A fitted model's guesses for possibly hypothetical materials (not simulated directly)

When Lu5 N1 Si3 (#193) is calculated with ML-r2SCAN meta-GGA, the Drude plasma energy ħΩ_p is 1.45 eV.
We ran ML-r2SCAN meta-GGA on LiYb2VGe2 (Pnma) and found that its Drude plasma energy ħΩ_p is 0.90 eV.
We ran ML-r2SCAN meta-GGA on Bi1 N2 S1 Ti4 (#187) and found that its Drude plasma energy ħΩ_p is 4.32 eV.
We ran ML-r2SCAN meta-GGA on Co5 Pd3 (#155) and found that its Drude plasma energy ħΩ_p is 5.53 eV.